# A fitted model's guesses for known or invented materials (not first-principles results)

When hexagonal Mn2N (space group P63/mmc) is calculated with ML-r2SCAN meta-GGA, the ω_p is 2.5 eV.

We ran ML-r2SCAN+rVV10, from the Fermi surface on tetragonal Co4TmSi4 (space group P42/n) and found that its average plasma frequency is 2.0 eV.

When monoclinic AlRuPtCr (space group Pc) is calculated with ML-r2SCAN meta-GGA, the ω_p is 2.3 eV.

When NaGdCu2P2 (space group P-3m1) is calculated with ML-r2SCAN meta-GGA, the ω_p is 1.6 eV.

When Mn5Al2 (space group Ibam) is calculated with ML-r2SCAN meta-GGA, the ω_p is 2.4 eV.

When monoclinic EuKSiS4 (space group P21/m) is calculated with ML-r2SCAN meta-GGA, the ω_p is 1.0 eV.

When hexagonal Cu8V3Ce3Na3S15 (space group P-6) is calculated with ML-r2SCAN meta-GGA, the ω_p is 0.3 eV.

When orthorhombic ZnCu2Sc8 (space group Imm2) is calculated with ML-r2SCAN meta-GGA, the ω_p is 1.5 eV.

When Sc2Ir3Zn (space group Cmmm) is calculated with ML-r2SCAN meta-GGA, the r2SCAN plasma frequency is 5.6 eV.

When cubic AlFeV6 (space group Pm-3) is calculated with ML-r2SCAN meta-GGA, the ω_p is 2.8 eV.

We ran ML-r2SCAN meta-GGA on monoclinic Cu5Ni4Co (space group C2/m) and found that its ω_p is 5.2 eV.

When hexagonal Zr6N5Ca7 (space group P63/mcm) is calculated with ML-r2SCAN meta-GGA, the ω_p is 2.0 eV.

When hexagonal In2Y2La7I3N3 (space group P-62m) is calculated with ML-r2SCAN+rVV10, the ω_p is 1.9 eV.

We ran ML-r2SCAN+U+rVV10 on tetragonal NbNF (space group P4/mmm) and found that its ω_p is 6.1 eV.

We ran ML-r2SCAN meta-GGA on orthorhombic RhY4Se3 (space group Cmcm) and found that its ω_p is 2.6 eV.

We ran ML-r2SCAN meta-GGA on cubic Fe4WTa (space group F-43m) and found that its ω_p is 3.4 eV.

We ran ML-r2SCAN meta-GGA on orthorhombic MoScSi (space group Pmmn) and found that its ω_p is 3.4 eV.

We ran ML-r2SCAN meta-GGA on tetragonal Zn2Pd3Nb (space group P4/mmm) and found that its ω_p is 5.3 eV.

When Y2PtSn (space group P21/m) is calculated with ML-r2SCAN meta-GGA, the ω_p is 2.0 eV.

When orthorhombic Zn2Cu7Ge2 (space group Imm2) is calculated with ML-r2SCAN meta-GGA, the ω_p is 6.0 eV.

When orthorhombic Al5Cu6Zr (space group Cmmm) is calculated with ML-r2SCAN meta-GGA, the ω_p is 4.3 eV.

We ran ML-r2SCAN meta-GGA on MnV6Ga7Fe7Ru19 (space group Fm-3m) and found that its ω_p is 3.0 eV.

We ran ML-r2SCAN meta-GGA on orthorhombic Cu5Rh2Fe2 (space group Fmmm) and found that its ω_p is 4.9 eV.

When trigonal Sn2Cu3O5 (space group P-3m1) is calculated with ML-r2SCAN meta-GGA, the ω_p is 2.0 eV.

When TiNbSn2 (space group C2) is calculated with ML-r2SCAN meta-GGA, the ω_p is 2.7 eV.

When LaCrAl (space group P21/c) is calculated with ML-r2SCAN meta-GGA, the ω_p is 1.5 eV.

When monoclinic Pb2SnAu8 (space group C2/m) is calculated with ML-r2SCAN meta-GGA, the ω_p is 5.1 eV.

We ran ML-r2SCAN meta-GGA on trigonal Al6NbTi5 (space group P3m1) and found that its ω_p is 2.8 eV.

When orthorhombic IrLa3Ba (space group Pmn21) is calculated with ML-r2SCAN+rVV10, the ω_p is 1.7 eV.

When rhombohedral IrCo3Zn4 (space group R-3m) is calculated with ML-r2SCAN meta-GGA, the ω_p is 4.6 eV.

We ran ML-r2SCAN meta-GGA on orthorhombic Er4GeS2 (space group Cmcm) and found that its ω_p is 2.5 eV.

When tetragonal Ni3Co2Fe2 (space group I4/mmm) is calculated with ML-r2SCAN meta-GGA, the ω_p is 6.4 eV.